Within ML-r2SCAN, a-Al₂₄.₈Mg₉.₈Si₃.₇Ti₂.₄O₅₉.₃ (remark: a learned potential made the glass) is found to have a predicted E_gap (incl. tail states) of 3.40 eV.